ML estimates for known or invented materials (not first-principles results):

At the ML-r2SCAN level, the (101) surface plane of beryllium diphosphide (BeP2) in P43212 shows a surface energy γ of 1.1 J/m2.

According to ML-r2SCAN+rVV10, the orthorhombic AuSn4 (010)/cubic AlSb (110) interface (remark: this method failed a lab check) has a work of interfacial separation of 0.7 J/m2.

At the ML-r2SCAN+rVV10 with HSE06 band edges level, cubic ScN (100)/tetragonal CaZnF4 (001) shows a VBO (ScN relative to CaZnF4) of 5.4 eV.

At the ML model of a dielectric-dependent hybrid + spin-orbit coupling level, a CaSnO3/BaGe0.25Sn0.75O3 heterostructure, coherently strained to (001)-oriented LaScO3 (remark: this method failed a lab check) shows a CBO (BaSn0.75Ge0.25O3 relative to CaSnO3) of -1.6 eV.

According to ML-r2SCAN+rVV10, monolayer SnS2 on Pd(110) has an unrelaxed work of adhesion of 2.0 J/m2.

According to ML-r2SCAN, a solid solution of lithium in rhodium at a temperature of 500 K has a ΔG_seg at grain boundaries of -0.3 eV.

At the ML-r2SCAN level, the Cr4SnGeC2 (10-11) surface in P-6m2 shows an E_vac − E_F of 4.3 eV.

According to ML-r2SCAN, Zn2Ga4SeS6 in Cm has an estimated E_gap of 2.2 eV.